{"compound": "cubic PbSe (110)/tetragonal SrTiN2 (001) interface", "method": "ML-r2SCAN+rVV10 with HSE06 band edges", "valence-band offset (PbSe minus SrTiN2) [eV]": 0.03}
{"compound": "orthorhombic Sb2Se3 (100)/hexagonal WS2 (0001) interface", "method": "ML-r2SCAN+rVV10 with HSE06 band edges", "valence-band offset (Sb2Se3 minus WS2) [eV]": -0.05}